Machine-learning estimates, not calculations

formula & symmetry & case & functional & remark & charge-state transition level (2-/0) referenced to the VBM [eV] \\
\hline
monoclinic HfO2 & P21/c & Al on Hf's site next to Lu on Hf's site & surrogate DFT-HSE06 & shallow levels aren't counted & 1.43 \\